Values estimated by a neural network for materials that may not exist:

Formula, Symmetry, System, Method, Result
Bi2BaS4, Cmcm, -, ML-r²SCAN+rVV10 shifted to the HSE06 gap, RI (long-wavelength limit) 3.2
CdAg2GeSe4, I-42m, -, ML-DFT (r2SCAN), C33 66 GPa
GaLaO3, R-3c, neutral O-site vacancy, ML-DFT (r2SCAN), vacancy-induced Δμ_tot 0.00 μ_B
CaSrGe2N4, P4mm, -, ML-r²SCAN shifted to the HSE06 gap, energy at which direct absorption first reaches 10 per micrometre 4.4 eV